Note: every value here is a machine-learned estimate of the named method's result; none was calculated or measured. Some random noise has been added.

Note on a complex of one vacancy and three Al on adjoining lattice sites in Si (Fd-3m) after capturing the Pd_i defect: trap binding energy (last interstitial only, all species neutral, positive if trapped) with ML-predicted HSE06 is 2.9 eV.
Result for Cd at a site normally held by Si immediately neighbouring substitutional Cd on the Ge site in SiGe, ordered as zinc blende (the real alloy is random), ML-predicted HSE06 level, binding energy (neutral pair relative to its separate neutral parts, positive if bound): about 1.1 eV.
Note on the Hf_i defect attached to the vacancy-dopant cluster Si2V in germanium: trap binding energy (last interstitial only, all species neutral, positive if trapped) with ML-predicted HSE06 is about 3.4 eV.
The table lists the ML-predicted HSE06 total association energy (energy released when the vacancy and all dopants come together, all species neutral) for the In2TeV cluster in germanium as 4.0 eV.
In this work, the sequential binding energy (energy with which the preformed neutral cluster holds one further neutral interstitial) for the defect in silicon made by adding a single Pt interstitial to a cluster of two Ga substituted next to a vacancy at the ML-predicted HSE06 level is 3.97 eV.
Turning to the nearest-neighbour configuration of a single Sc atom replacing Ge and Co at an interstitial site in SiGe (F-43m) (remark: all defects neutral), the ML-predicted HSE06 defect-defect binding energy amounts to about 2.2 eV.
For the neutral-pair binding energy (positive when the pair is more stable than its separate neutral parts) of the 1NN complex of the Cl interstitial with In substituting for Si in silicon, ML-predicted HSE06 yields about 1.2 eV.
System: silicon with Cu at a site normally held by Si sitting right next to substitutional Mg (remark: all defects neutral); functional: ML-predicted HSE06; defect-pair binding energy: 1.16 eV.
In the ML-predicted HSE06 description of a defect pair in SiGe with interstitial Ru next to S at an interstitial site, the neutral-pair binding energy (positive when the pair is more stable than its separate neutral parts) is 0.8 eV.
The ML-predicted HSE06 functional places the binding energy (cost of moving the two defects far apart, all species neutral) for a pair of adjacent defects in germanium comprising W at an interstitial site and Pd occupying one Ge site at about 2.1 eV.
We report the ML-predicted HSE06 pair dissociation energy (energy needed to split the neutral pair into isolated neutral defects) for silicon with the Ag interstitial sitting right next to a single Cr interstitial as 0.6 eV.
For reference, the ML-predicted HSE06 pair binding energy (energy of the isolated neutral defects minus that of the neutral pair) for SiGe, ordered as zinc blende (the real alloy is random) containing the Cu-on-Si substitution and Nb on the Ge sublattice as nearest neighbours is 1.63 eV.
With ML-predicted HSE06, the binding energy (cost of moving the two defects far apart, all species neutral) for the Pd_Ge substitutional defect and interstitial Cr side by side in SiGe (F-43m) is about 1.7 eV.
The defect-defect binding energy that ML-predicted HSE06 assigns to silicon containing the O_Si substitutional defect and a single Al interstitial as nearest neighbours (remark: all defects neutral) is 3.7 eV.
As for the 1NN complex of interstitial Li with one Re atom in place of a host Si atom in SiGe, ordered as zinc blende (the real alloy is random), the association energy (energy released on pairing, with all species neutral) with ML-predicted HSE06 comes out at about 1.5 eV.
Our ML-predicted HSE06 estimate of the pair dissociation energy (energy needed to split the neutral pair into isolated neutral defects) for a complex of the Re_Si substitutional defect and Fe substituting for Si at nearest-neighbour separation in SiGe, ordered as zinc blende (the real alloy is random) is 1.2 eV.
Within ML-predicted HSE06, the binding energy (neutral pair relative to its separate neutral parts, positive if bound) for the nearest-neighbour pair of the Zr_i defect and a substitutional B atom in Si comes to 1.7 eV.
The pairwise binding energy for one vanadium atom in place of a host Ge atom directly beside Ni on the Si sublattice in SiGe, ordered as zinc blende (the real alloy is random) (remark: all defects neutral), according to ML-predicted HSE06, is 1.89 eV.
